| Crystal | Space group | Case | Method | Remark | Result |
|---|---|---|---|---|---|
| tetragonal Pd4AlTa2MgY | P4/nmm | - | ML-r2SCAN | - | formation energy -0.59 eV per atom |
| monoclinic La8Si3Sb3 | C2 | - | ML-r²SCAN+rVV10 | - | formation energy -1.05 eV per atom |
| I4/mcm CoSn2(101) on C2/m Ga4GeO8(001) | - | - | ML-r²SCAN+rVV10 with HSE06 band edges | this method failed a lab check | electron barrier 0.65 eV |
| YB12/H-terminated diamond(100) contact | - | - | ML-r2SCAN | - | interface energy 2.65 J/m² |
| Cu6GaAl | P-6m2 | (20-21) surface | ML-RPBE | - | adsorption energy of H by RPBE -0.17 eV |
| Cr6Se3S3Br4Cl2 | Pba2 | - | ML-r²SCAN+rVV10 | - | electron effective mass 1.14 electron masses |
| monoclinic MnBe2Cl6 | C2/c | - | ML-r²SCAN+U+rVV10 | - | electron effective mass 11.1 electron masses |
| Cmce Bi2TeO6(010) on P63/mmc K3As(0001) | - | - | ML-r²SCAN+rVV10 | this method failed a lab check | work of separation 1.27 J/m² |
| AgMnOS | P4/nmm | - | ML-HSE06 | - | predicted band gap 0.00 eV |
| P-3m1 ZrS2(0001) on P42/mnm CoF2(101) | - | - | ML-r²SCAN+rVV10 with HSE06 band edges | - | valence offset (film less substrate) 0.69 eV |
| monoclinic Au2ZnSc8 | C2/m | Au and Zn on each other's sites, charge: 0 | ML-r2SCAN | - | energy to exchange two nearby atoms 0.15 eV |
| LaRh2(111)/GaS(0001) interface | - | - | ML-r²SCAN+rVV10 with HSE06 band edges | this method failed a lab check | electron barrier 0.53 eV |
| rhombohedral LiGeTe | R-3m | neutral missing Te atom (v_{Te}), Te-rich regime | ML-r²SCAN+D4 | - | formation energy 1.85 eV |
| cubic Ta2LiKO6 | Fm-3m | - | ML-r2SCAN | - | electronic permittivity by r2SCAN 4.99 |
| P6/mmm Li3N(10-10) on I-43d Bi4Si3O12(110) | - | - | ML-r²SCAN+rVV10 | this method failed a lab check | work of separation 1.62 J/m² |
| tetragonal Pd4Ba5La3 | P4/mmm | - | ML-r2SCAN | - | bulk modulus 22.8 GPa |